Properties predicted by machine learning for possibly hypothetical materials (not calculations).

We ran ML-r2SCAN+rVV10 on amorphous Si20Te72Se8 (remark: a learned potential made the glass) and found that its Young's modulus is 16.3 GPa.
We ran ML-r2SCAN+rVV10 on amorphous C52H21Si24N3 at 2.179 g/cm³ (remark: a learned potential made the glass) and found that its Young's modulus is 154 GPa.
When a-B37.1Sr3.7O59.3 is calculated with ML-r2SCAN+rVV10 (remark: a learned potential made the glass), the Young's modulus is 42.1 GPa.
When zirconium-aluminum-phosphorus metallic glass (49 at.% Zr, 36 at.% Al and 15 at.% P) is calculated with ML-r2SCAN (remark: a learned potential made the glass; the modulus is about 15% above a fully relaxed glass's), the Young's modulus is 126 GPa.
When amorphous C62Hf24Si14 at 3.011 g/cm³ is calculated with ML-r2SCAN+rVV10 (remark: a learned potential made the glass), the Young's modulus is 322 GPa.
We ran ML-r2SCAN+rVV10 on a-Zn22.2In11.5Si9O57.4 (remark: a learned potential made the glass) and found that its Young's modulus is 91 GPa.
We ran ML-r2SCAN+rVV10 on a-SiB0.571N0.469 (2.576 g/cm3) (remark: a learned potential made the glass) and found that its Young's modulus is 170 GPa.
We ran ML-r2SCAN+rVV10 on a-Ti17.1Al13.5Hf5O64.4 (remark: a learned potential made the glass) and found that its Young's modulus is 143 GPa.